# Values estimated by a neural network for known or invented materials (not calculations)

When a (101̄4) slab of HfBaSb₂ in R3̄m, rhombohedral is calculated with an ML model of the study of adsorption in HSE06 (starting from r²SCAN's structures), the hybrid-DFT (HSE06) adsorption energy for *S is -0.88 eV.
We ran ML-RPBE on the (101) surface of Gd4Sc2Ir3O15 in C2/m and found that its E_ads(Cl) from RPBE is -0.90 eV.
We ran an ML model of the study of adsorption in HSE06 (starting from r²SCAN's structures) on a (310) slab of Sc₃Sb in Pm3̄n, cubic and found that its E_ads of OH (HSE06) is -2.84 eV.
We ran an ML model of the study of adsorption in HSE06 (starting from r²SCAN+rVV10's structures) on a (010) slab of GaAlYAs₃ in Cc, monoclinic and found that its hybrid-DFT (HSE06) adsorption energy for *O is -0.21 eV.
When a (110) slab of Ag₁₉Zn₅Sc₄Y₃ in P4mm, tetragonal is calculated with ML-RPBE, the OH adsorption energy using the revised PBE functional of Hammer, Hansen and Nørskov is -1.63 eV.
When a (100) slab of La₂PbTe₄ in I4̄2d, tetragonal is calculated with an ML model of the study of adsorption in HSE06+D4 (starting from r²SCAN+rVV10's structures), the energy of adsorption of sulfur from D4-corrected HSE06 is -0.25 eV.
When the (112) surface of Ba3Sn2 in P43212 is calculated with an ML model of the study of adsorption in HSE06 (starting from r²SCAN's structures), the hybrid-DFT (HSE06) adsorption energy for *F is -2.57 eV.
When the (010) surface of Zr4GeSi7 in P-1 is calculated with ML-DFT-r2SCAN, the meta-GGA (r2SCAN) adsorption energy for *F is -1.71 eV.